compound & symmetry & case & theory & remark & result \\
\hline
SrCuSn3 & I4mm & - & ML-r2SCAN & - & shear modulus 18 GPa \\
non-crystalline silicon aluminum oxynitride (Si$_{0.95}$Al$_{0.05}$O$_{1.093}$N$_{0.588}$) & - & - & ML-r2SCAN & a learned potential made the glass & static dielectric constant 5.5 \\
Sr$_{5}$Ca$_{5}$As$_{2}$P$_{2}$Se$_{16}$ & P2$_{1}$ & - & ML-r2SCAN+rVV10 & - & predicted band gap 1.7 eV \\
Ta & Im-3m & dilute Sn solute & ML-r2SCAN & - & heat of solution from its element -0.4 eV \\
1L-GeSe on a TiTe$_{2}$ electrode & - & - & ML-r2SCAN+rVV10 & - & unrelaxed work of separation 0.3 J/m² \\
InGaAs$_{2}$ (001) contacted by Na & - & - & ML-r2SCAN & - & interface energy -0.9 J/m² \\
Ba$_{12}$Li$_{5}$F$_{19}$ & P$\bar{6}$2m & - & ML-r2SCAN & without LO-TO splitting & top optical phonon 431 cm⁻¹ \\
Ca$_{2}$WO$_{5}$ (001) surface & Pnma & - & ML-r2SCAN & - & ionization potential 5.0 eV \\
W$_{10}$Se$_{19}$ & Imm2 & - & ML-G0W0 with spin-orbit coupling & - & predicted band gap 1.3 eV \\
Nb$_{3}$Si$_{2}$ (100)/AgScO$_{2}$ (0001) interface, fit 3 & - & - & ML-r2SCAN+rVV10 & this method failed a lab check & work of separation 3.2 J/m² \\
amorphous As20Si9S71 & - & - & ML-HSE06 & a learned potential made the glass & predicted gap without tail states 3.0 eV \\
amorphous Sb32Ga8S60 & - & - & an ML model of a learned potential & - & density 4.0 g/cm³ \\
non-crystalline Se$_{0.89}$Te$_{0.06}$Ta$_{0.05}$ & - & - & ML-r2SCAN & a learned potential made the glass & static dielectric constant 11 \\
NaCuS (001) surface & P4/nmm & - & ML-r2SCAN+rVV10 & - & surface energy 0.4 J/m² \\
non-crystalline Se$_{0.39}$Ge$_{0.35}$As$_{0.17}$Sb$_{0.09}$ & - & - & ML-r2SCAN+D3 & a learned potential made the glass & predicted gap without tail states 1.3 eV \\
non-crystalline aluminum silicon oxynitride (Al$_{0.54}$Si$_{0.46}$O$_{1.258}$N$_{0.315}$) & - & - & ML-r2SCAN & a learned potential made the glass & formation energy -2.6 eV/atom \\
Tb$_{2}$Co$_{3}$Ga$_{5}$ (121) surface & Ibam & - & ML-PBEsol & - & work function 4.0 eV \\
In2Ti2O7 & C2/m & N on O's site & ML-HSE06 & further charges may be stable & transition level above valence band (0/-1) 2.1 eV \\
YSiSbO$_{6}$ & P312 & - & ML-r2SCAN & - & energy of formation -2.7 eV per atom \\
NiSn2F6 & Pa-3 & - & ML-r2SCAN+U+rVV10 & - & hole mass 5 m_e \\
ZrW$_{2}$ (110)/CuAlS$_{2}$ (101) contact & - & - & ML-r2SCAN+rVV10 with HSE06 band edges & this method failed a lab check & electron barrier 1.5 eV \\
Imma Zn2SnO4(100) [spinel (110)] on I41/amd YPO4(110) & - & - & ML-r2SCAN+rVV10 & this method failed a lab check & work of separation 1.1 J/m² \\
Bi4La3Ni4Tb(110) slab & F-43m, cubic & - & ML-r2SCAN & - & surface energy 1.0 J/m² \\
Y$_{2}$SiO$_{5}$ ($\bar{1}$11) with a Cu (111) overlayer & - & - & ML-r2SCAN+rVV10 with HSE06 band edges & - & electron barrier 3.0 eV \\